Estimated by a model fitted to DFT

monoclinic HfO2 [P21/c], Ti_Hf substitutional defect in the first coordination shell of B at a site normally held by Hf by surrogate HSE06 (remark: shallow levels aren't counted) → ε(+2/+1) referenced to the valence band edge 0.3 eV